1. a-Hf0.41Ta0.28Zr0.24Ti0.07O2.14: ML-r2SCAN+rVV10 (remark: a learned potential made the glass) formation energy E_f -3.47 eV/atom
2. amorphous Ta33Si28H39 at 2.002 g/cm³: ML-r2SCAN+rVV10 (remark: a learned potential made the glass) formation energy E_f -0.01 eV/atom
3. amorphous In48Si26Ge26 oxide: ML-r2SCAN+rVV10 (remark: a learned potential made the glass) formation energy E_f -2.08 eV/atom
4. a-Ge0.56Te0.36S0.08: ML-r2SCAN+rVV10 (remark: a learned potential made the glass) formation energy E_f 0.06 eV/atom
5. a-Zr0.23Si0.47Te0.16Se0.14: ML-r2SCAN+rVV10 (remark: a learned potential made the glass) formation energy E_f -0.35 eV/atom
6. amorphous Hf45Zr32Ba23 oxide: ML-r2SCAN+rVV10 (remark: a learned potential made the glass) formation energy E_f -3.64 eV/atom
7. a-In0.58Sn0.26Mg0.11Ga0.05O1.575: ML-r2SCAN+rVV10 (remark: a learned potential made the glass) formation energy E_f -1.88 eV/atom
8. amorphous Zn81Ga15Al4 oxide: ML-r2SCAN+rVV10 (remark: a learned potential made the glass) formation energy E_f -1.70 eV/atom
9. a-Sn0.65Zn0.15Ga0.15In0.05O1.75: ML-r2SCAN+rVV10 (remark: a learned potential made the glass) formation energy E_f -1.76 eV/atom
10. amorphous Si56Hf27Cr17 oxide: ML-r2SCAN+rVV10 (remark: a learned potential made the glass) formation energy E_f -3.04 eV/atom
11. glassy Si17.7Ta12.3Sc1.6O68.5: ML-r2SCAN+rVV10 (remark: a learned potential made the glass) formation energy E_f -3.00 eV/atom
12. amorphous Zn68Ga27Al5 oxide: ML-r2SCAN+rVV10 (remark: a learned potential made the glass) formation energy E_f -1.78 eV/atom